Estimated by a model fitted to DFT

* hexagonal Ru(101̄0)/cubic CdS(110): estimated r2SCAN+rVV10 (remark: this method failed a lab check: work of separation) work of interfacial separation 2.06 J/m²
* bcc Cs(111)/bcc Cr(100): estimated r2SCAN+rVV10 work of interfacial separation 0.53 J/m²